Estimates, from a fitted model

ML-estimated Youngs modulus [GPa]
Ti₀.₃₄₂Ga₀.₀₁₈Ta₀.₄₃V₀.₂₁C, 488
Ti₀.₃₈Ta₀.₃₇₁Nb₀.₁₅₉V₀.₀₉C [Fm3̄m], 505
Zn₈Co₅, 146
LiDy₂InGe₂, 99
Zr3Sn2C2N3, 167
Al₀.₈Co₆.₃₂W₀.₁₇₆Mo₀.₇₀₄, 254
TiC₀.₁₄O₀.₃₀₈N₀.₄₆₂, 385
AlTi₂ [P6₃/mmc], 154